Calculated results with some random noise added

We ran approximate HSE on a nearest-neighbor Li$_{i}$–v$_{Hf}$ pair in m-hafnia (remark: the host may rearrange around v_Hf–Li_i(+1); the host may rearrange around v_Hf(0)) and found that its association energy ((v$_{Hf}$–Li$_{i}$)$^{+}$ formed from v$_{Hf}^{0}$ + Li$_{i}^{+}$, energy cost of separating the pair) is 2.25 eV.